Estimates for ideal, clean interfaces

Crystal	Method	Work of separation W_sep [J m-2]
Pm-3m SrTl(111)/P4/mmm SrNb4O6(001) interface	surrogate r²SCAN+rVV10	1.61